Surrogate-model predictions

When the Fe_i-N_i pair in ferroelectric orthorhombic HfO2 is calculated with ML-predicted HSE06, the energy lowering upon pairing, Fe_i(+1) + N_i(-1) → Fe_i–N_i(0) is 0.69 eV.